| Formula | Symmetry | Method | Band gap pressure coefficient [meV/GPa] |
|---|---|---|---|
| RhBr$_3$ | #12 | ML-r2SCAN+rVV10 | -41 |